Estimates for ideal, clean interfaces

{"compound": "TaN(10-10) [P-62m]/AgAlSe2(103) [I-42d]", "method": "ML-estimated r2SCAN+rVV10", "remark": "this method failed a lab check: work of separation", "separation work [J m-2]": 2.2}